Machine-learning estimates, not calculations

surrogate r2SCAN run on BN in F-43m, Lu on interstitial sites, q = +1, zinc-blende finished: energy barrier for diffusion (excluding formation) = 2.09 eV
ML-estimated HSE06 run on wurtzite ZnO, H atom at an interstitial site in charge state -1 finished: activation energy for migration = 1.02 eV
ML-r2SCAN run on germanium, Cu_Ge–V_Ge pair carrying total charge -1 finished: migration energy = 0.94 eV
estimated r2SCAN run on SiC in F-43m, +1 state of the P interstitial, 3C finished: rate-limiting migration barrier = 1.94 eV
surrogate r2SCAN run on TiSi2, Ru_Si–V_Si complex, C54 finished: diffusion barrier = 1.46 eV
ML-predicted r2SCAN run on MgO, Pt atom at an interstitial site in charge state +2, rock-salt finished: migration barrier = 1.2 eV
ML-estimated HSE06 run on HfSiO4, B(i) in the +1 charge state, zircon-type finished: migration barrier = 1.27 eV
estimated r2SCAN run on In2O3, Na_In-V_In pair in charge state -5, bixbyite finished: migration barrier = 1.91 eV
ML-predicted r2SCAN run on La2O3 in P-3m1, Zr_int, q = +4, hexagonal finished: long-range migration barrier = 1.68 eV
ML-predicted HSE06 run on YF3 in Pnma, Ga interstitial with charge -1, orthorhombic finished: rate-limiting migration barrier = 0.73 eV
ML-estimated r2SCAN run on YOF, P_int [+1], rhombohedral finished: migration enthalpy = 1.29 eV
ML-r2SCAN run on ZnTe in F-43m, P_i(+3), zinc-blende finished: energy barrier for diffusion (excluding formation) = 1.01 eV